Estimated by a model fitted to DFT

Ba(110)/In2O3(110) (bixbyite type) by estimated r2SCAN+rVV10 (remark: this method failed a lab check: a work of adhesion's change between two substrates) -> interfacial work of separation 2.45 J m-2
I41/amd Sn(100) on Fm-3m YSb(100) by estimated r2SCAN+rVV10 -> interfacial work of separation 0.84 J m-2
TmAu(100) on a LaPd3(110) substrate by estimated r2SCAN+rVV10 -> interfacial work of separation 3.46 J m-2
Pt(111) on a ScSi(001) substrate by estimated r2SCAN+rVV10 -> interfacial work of separation 4.52 J m-2